# A fitted model's guesses for known or invented materials

With ML-HSE, we obtain for silver(I) tungstate (Fd-3m, No. 227) an estimated smallest direct band-gap energy Eg,dir of 3.54 eV.

With ML-HSE, we obtain for ordered K4Zn0.25Cd0.75AsP (R3m, No. 160) an estimated smallest direct band-gap energy Eg,dir of 1.34 eV.

With ML-HSE, we obtain for C2H6O2N4 (P21/c, No. 14) an estimated smallest direct band-gap energy Eg,dir of 4.14 eV.

Calculations on Hf2Ta3O6(TeO3)F3 (P213) with ML-HSE yield an estimated smallest direct band-gap energy Eg,dir of 3.67 eV.

Calculations on the gadolinium nickel arsenide GdNiAs (F-43m, No. 216) with ML-HSE yield an estimated smallest direct band-gap energy Eg,dir of 1.33 eV.

Calculations on Ba2Sn6Hg6Ge3S12Cl6 (R3m, No. 160) with ML-r2SCANh yield an estimated smallest direct band-gap energy Eg,dir of 2.32 eV.

Calculations on NbCr2Te4Se4S (Pbam) with ML-r2SCAN+rVV10 yield an estimated smallest direct band-gap energy Eg,dir of 0.44 eV.

With ML-GGA-PBEsol, we obtain for the lithium neptunium oxide Li3NpO4 (I4/mmm, No. 139) an estimated smallest direct band-gap energy Eg,dir of 0.78 eV.

With ML-HSE, we obtain for In3Se4S (P1) an estimated smallest direct band-gap energy Eg,dir of 1.56 eV.

With ML-r²SCAN, we obtain for rubidium arsenate (P1, No. 1) an estimated smallest direct band-gap energy Eg,dir of 4.02 eV.

Calculations on NaBaSb (P4/nmm) with ML-HSE yield an estimated smallest direct band-gap energy Eg,dir of 1.23 eV.

Calculations on Y2SiO4Se (Pbcm) with ML-HSE yield an estimated smallest direct band-gap energy Eg,dir of 3.64 eV.